Estimates for ideal, clean interfaces

Crystal; Method; Work of separation (WoS) [J/m²]
tetragonal Nb3Si(100) on top of A15 Nb3Au(100); estimated r2SCAN+rVV10; 4.83
Pm-3m NdCd(100) on Fm-3m Al(111); estimated r2SCAN+rVV10; 2.18
tetragonal BaMoO4(112) on top of orthorhombic SrBi2Ta2O9(100); estimated r2SCAN+rVV10; 0.94
cubic BeS(111)B on top of rhombohedral RbYS2(0001); estimated r2SCAN+rVV10; 0.28